Estimates, from a fitted model

# ML-estimated volume modulus [GPa]; ML-estimated highest phonon frequency [meV]
Cr₂SiS₄: 47 68.9
LiN12: 12 297
EuYbTi4N7 (P63mc): 200 94.3
Sr₃Mn₂SiNi₂O₁₁: 130 99.4
ZrNbSb: 120 30.3
CoBr₂O₆ (P2₁, No. 4): 23 115
Ni₂Nb₂B₂C: 270 107
Ga₂Ta: 130 33.8